Estimates, from a fitted model

For each compound: ML-estimated fundamental gap [electron-volts]; ML-estimated volume per atom [Å³ per atom]; ML-estimated total thermal conductivity [W/(cm K)]; ML-estimated bulk modulus [GPa]; ML-estimated linear thermal expansivity [10⁻⁶/K]
BaNa0.1Ag1.9GeSe4 = 1.60 26.5 0.00475 38.7 15.0
CeTeH = 1.59 22.6 0.0253 58 14.7
Ba2NCl = 2.01 27.5 0.0129 43.2 17.0
NaAs4Ag11S16 = 1.93 22.4 0.00298 43.6 11.9
Y2SiVP3O15 = 3.29 12.48 0.0318 91 6.4
Nb3Ca2NaO10 = 3.66 12.85 0.0157 115 11.5
Cs2Ir0.2Sn0.8IBr5 = 1.82 37.4 0.00352 11.2 38.4
Al0.29In0.71P = 2.08 23.8 0.116 75 4.8